A machine-learned model estimated all of the following values to approximate the stated functional; they are not calculations or measurements. Some random noise has been added.

Next is Nb-ended aluminium diboride-type NbB2(0001) coated with Al(111), with 0.44 ML of O at the boundary (remark: not checked against measurements), where ML-predicted r2SCAN puts the relaxed separation work (lower of the values for leaving the impurity on the film or on the substrate) at 1.8 J/m2.
The table lists the ML-predicted HSE06 neutral binding energy (referenced to the two isolated neutral defects, positive if pairing is favoured) for the nearest-neighbour configuration of one Si atom in place of a host O atom and the W-on-Ge substitution in rutile GeO2 as about -1.44 eV.
The short answer is that the ML-predicted HSE06 neutral-pair binding energy for the O monovacancy next to a single S atom replacing O in rock-salt MgO is 0.01 eV.
ML-predicted r2SCAN solute segregation energy (energy with the dopant at its preferred interface site less that with it in the semiconductor) for Te on the Si sublattice at an interface site in the RhGa/SiGe(110) stack (remark: an idealized interface): -1.7 eV.
For a system consisting of the interface between Al(001) and rock salt-type NaF(110) containing 0.18 ML of P (remark: this method failed a lab check: a work of adhesion's change between two substrates), the ML-predicted r2SCAN+rVV10 work of separation (relaxed separated slabs minus the joined interface, per unit area, with the impurity on its preferred side) is 0.6 J/m².
The entry for the Pd(001)/ZrO2(101) (tetragonal zirconia structure) interface with 4.4e14 atoms/cm² of Cl (remark: not checked against measurements) records the ML-predicted r2SCAN film-substrate work of separation (including relaxation, with the impurity remaining on the surface where it is more stable) as 0.09 J/m2.
Modelling Al3Sc(111) on VSi-ended V3Si(001) (A15 structure) with an amount of B equivalent to 0.85 ML where the two meet (remark: this method has passed no lab check, and failed one on pairs that react) with ML-predicted r2SCAN+rVV10, one finds that the relaxed film-substrate work of separation is 3.32 J/m2.
Modelling SiGe (F-43m) with a single Cr atom replacing Si sitting right next to substitutional Cr on the Si site with ML-predicted HSE06, one finds that the binding energy (energy released when two neutral defects form a neutral pair) is 0.5 eV.
This section concerns a layer of Na(110) on a substrate of TiO2-ended cubic perovskite-type SrTiO3(001) with Mg at 13.2 atoms per nm² sandwiched between them (remark: not checked against measurements), whose interfacial work of separation in ML-predicted r2SCAN is 0.6 J/m2.
The short answer is that the ML-predicted r2SCAN energy of segregation (dopant at the optimal interface site minus dopant in the semiconductor) for In on Si(110) with the Mg_Si substitutional defect at the interface (remark: an idealized interface) is about -2.0 eV.
For a system consisting of caesium chloride-type RuSi(110) covered first with C at a coverage of 0.67 ML and then with Pb(001) (remark: this method has passed no lab check, and failed one on pairs that react), the ML-predicted r2SCAN+rVV10 impurity-modified work of separation is 1.49 J/m2.
Result for the interface between Zn(0001) and TiSi2(001) (C49 structure) containing H at a coverage of 0.25 ML (remark: not checked against measurements), ML-predicted r2SCAN level, film-substrate work of separation (including relaxation, with the impurity remaining on the surface where it is more stable): about 1.1 J/m2.
For Te at a site normally held by Si at the interface that SiGe(110) forms with Cr (remark: an idealized interface), ML-predicted r2SCAN gives the segregation energy (final minus initial energy as the dopant leaves the semiconductor interior for the best interface site) as -1.36 eV.
In the ML-predicted HSE06 description of one C atom in place of a host O atom paired with Sb substituting for O at nearest-neighbour distance in SnO (remark: all defects neutral), the pair binding energy is about 0.5 eV.
The interfacial work of separation (both surfaces relaxed, impurity retained by the one that binds it more strongly) that ML-predicted r2SCAN assigns to Al(001) on β-gallia-type Ga2O3(010) with a sheet density of 5.8e14 P atoms per cm² between them (remark: not checked against measurements) is 1.3 J/m².
Evaluating the relaxed separation work for Ag(111) bonded to β-YF3-type YF3(111) with 5.0e14 H atoms per square centimetre in between (remark: this method failed a lab check: a work of adhesion's change between two substrates) with ML-predicted r2SCAN+rVV10 gives 0.4 J/m².
